Cu2CdAlCr2S2 (P1) / ML-r²SCAN / largest longitudinal piezoelectric charge coefficient: 9 pC/N
Sn2HfRu3 (P4/mmm) / ML-r²SCAN / density: 12 g/cm³
monoclinic La₂NTeF (No. 8) / ML-r2SCAN+rVV10 / energy offset between the first and second valence bands: 0.16 eV
BaTa2O6 (P4/mmm) / ML-r2SCAN + spin-orbit coupling / linear spin-splitting coefficient of the conduction band: 0.000 eV Å
monoclinic SrSm₃Ir₄O₁₂ (No. 6) / ML-r²SCAN / compressional wave velocity: 5.3 km s⁻¹
Y2Ni3Ga5 (Ibam) / ML-r²SCAN / cohesive energy of the solid: 4.3 eV per atom
triclinic Sc₂VCuSi₆MoO₅ (No. 2) / ML-r2SCAN+U / compressional wave velocity: 7.5 km s⁻¹
Pt5Sn2 (Ibam) / ML-r²SCAN / spectral width of the hyperbolic regime: 0.00 eV
monoclinic Na₃PuV₂S₆ (No. 12), S self-interstitial (Sᵢ), growth conditions giving the lowest defect formation energy / ML-r2SCAN+rVV10 with HSE06 band edges (remark: further charges may be stable) / energy of formation for net charge +2 with the electron chemical potential at the VBM: 1.2 eV
CaIrPd (Imma) / ML-r²SCAN / product of electrical resistivity ρ and carrier mean free path λ: 14 ×10⁻¹⁶ Ω m²
triclinic Al₄InTeAs₇ (No. 2) / ML-r²SCAN / Δn: 0.19
tetragonal NbSi₆Ag (No. 123) / ML-r²SCAN / universal anisotropy: 0.6
CoAl(110) on SiO2(0001) (quartz structure) / ML-r2SCAN+rVV10 (remark: this method failed a lab check) / W_adh (upper limit 2 × metal surface energy): 0.26 J/m²
CaCdS2 (R3m), (11-20) surface, from the bulk band edges / ML-HSE06 / EA: 3.1 eV
WMoPdB2 (Imm2) / ML-r²SCAN / ω_p,max: 4.3 eV
La5Sc3B3Ru3C2 (P4/m) / ML-r²SCAN / electron spin polarisation at ε_F: 2 %